Output of a DFT surrogate for possibly hypothetical materials

When Cu2GaCa2S (Cc) is calculated with ML-r²SCAN (remark: without LO-TO splitting), the highest-frequency Γ mode without LO–TO splitting is 295 cm^-1.

We ran ML-r²SCAN on Al5AgS8 (F-43m, no. 216) (remark: without LO-TO splitting) and found that its highest-frequency Γ mode without LO–TO splitting is 466 cm^-1.

We ran ML-r2SCAN+rVV10 on Na40I6Br9Cl15O5 (R-3m, no. 166) (remark: without LO-TO splitting) and found that its highest-frequency Γ mode without LO–TO splitting is 413 cm^-1.

When ZnCa3SN2 (P4/mmm, no. 123) is calculated with ML-r²SCAN (remark: without LO-TO splitting), the highest-frequency Γ mode without LO–TO splitting is 691 cm^-1.

We ran ML-r²SCAN on Sr2LuFeO6 (R-3m) (remark: without LO-TO splitting) and found that its highest-frequency Γ mode without LO–TO splitting is 745 cm^-1.

We ran ML-r²SCAN on SrTa3CN7 (Pc) (remark: without LO-TO splitting) and found that its highest-frequency Γ mode without LO–TO splitting is 2079 cm^-1.

We ran ML-r²SCAN on HfHgKS3 (Cmcm, no. 63) (remark: without LO-TO splitting) and found that its highest-frequency Γ mode without LO–TO splitting is 339 cm^-1.

When TaPRu2O8 (Pm, no. 6) is calculated with ML-r2SCANh (remark: without LO-TO splitting), the highest-frequency Γ mode without LO–TO splitting is 1039 cm^-1.

We ran ML-r²SCAN on Mg3B2N4 (Pnnm, no. 58) (remark: without LO-TO splitting) and found that its highest-frequency Γ mode without LO–TO splitting is 1817 cm^-1.

When Rh7Ga8InO24 (P-1, no. 2) is calculated with ML-r²SCAN (remark: without LO-TO splitting), the highest-frequency Γ mode without LO–TO splitting is 715 cm^-1.

We ran ML-r²SCAN on Cs2Ca2C3O9 (I213, no. 199) (remark: without LO-TO splitting) and found that its highest-frequency Γ mode without LO–TO splitting is 1504 cm^-1.

We ran ML-r2SCAN+rVV10 on MnTeSe4 (C2/m, no. 12) (remark: without LO-TO splitting) and found that its highest-frequency Γ mode without LO–TO splitting is 260 cm^-1.

When FeMnCu2Y4O10 (Pm, no. 6) is calculated with ML-r2SCAN+U (remark: without LO-TO splitting), the highest-frequency Γ mode without LO–TO splitting is 672 cm^-1.

We ran ML-r2SCAN+U on WCuO4 (P-1, no. 2) (remark: without LO-TO splitting) and found that its highest-frequency Γ mode without LO–TO splitting is 935 cm^-1.

We ran ML-r2SCAN+U on CoMgGe2O6 (P-31c, no. 163) (remark: without LO-TO splitting) and found that its highest-frequency Γ mode without LO–TO splitting is 789 cm^-1.

We ran ML-r2SCAN+rVV10 on Ba3Zr3PbS12 (Immm) (remark: without LO-TO splitting) and found that its highest-frequency Γ mode without LO–TO splitting is 465 cm^-1.